Estimates, from a fitted model

# ML-estimated total thermal conductivity [W/(m K)]; ML-estimated volume per atom [Å³]; ML-estimated formation enthalpy [eV/atom]; ML-estimated Young modulus [GPa]; ML-estimated Debye temperature Θ_D [kelvin]
Sc4In3Ag3Te12 = 0.75, 29.8, -0.76, 41.7, 160
ZnSiPN = 16, 14.19, -0.63, 201, 560
Li2Ni2Se3 = 2.3, 17.39, -0.75, 55, 240
LiGa7S11 = 2.8, 21.2, -1.03, 60, 310
AsCu3Te4 = 7.4, 25.9, -0.09, 54, 210
RbBi(WO4)2 = 1.4, 14.53, -2.05, 89, 280
Sr0.1479Ca2.8101Mn0.003Fe0.099Al1.94Si3O12 = 6.8, 10.47, -3.40, 256, 810
AuO6Y3 = 3.4, 13.53, -3.05, 180, 410
Na2CsP = 1.0, 29.2, -0.43, 22.6, 190
Ge0.68Mg2Sn0.32 = 3.7, 23.0, -0.34, 93, 430
Eu5Cr3SiS13 = 1.5, 20.7, -1.61, 79, 290
CeTb4Sb12 (space group Im-3) = 7.3, 27.5, -0.78, 83, 210
Na3MnAlF8 = 1.9, 12.45, -3.30, 72, 440
Zr6Ta2Fe = 9, 20.6, -0.10, 89, 220
Na6Ge2Te7 = 0.75, 31.8, -0.70, 19.0, 150
ZnGeP1.32As0.68 = 12, 20.8, -0.25, 119, 380
K5Ho4Si4O16F = 1.6, 14.12, -3.31, 119, 440
ordered KCaSb1.5As0.5 = 1.1, 32.6, -0.76, 36.0, 200
SrMg2As2 = 5.8, 25.0, -1.08, 89, 350
Fe0.08Ni0.92O = 14, 9.22, -1.29, 222, 590
Sn4P3H6C2N0.8K0.2O12 = 1.3, 13.03, -1.42, 38.3, 280
SnCoSb = 10, 19.87, -0.12, 149, 310
NaCaF3 = 3.7, 13.81, -3.72, 78, 460
Ba10Hf4Cl6O15 = 1.8, 20.1, -3.39, 88, 290